Zr2Ti3S2 [C2/m] by ML-r2SCAN meta-GGA → estimated band gap 0.00 eV
CoZn<sub>5</sub>Mn<sub>3</sub>Ba<sub>2</sub>O<sub>12</sub> [P2<sub>1</sub>/m] by ML-r²SCAN+U → estimated band gap 1.24 eV
La5Ge10Os3Pt [P-6] by ML-vdW-DF-cx → estimated band gap 0.00 eV
CaYAl4FeGe2 [P-421m] by ML-r2SCAN meta-GGA → estimated band gap 0.00 eV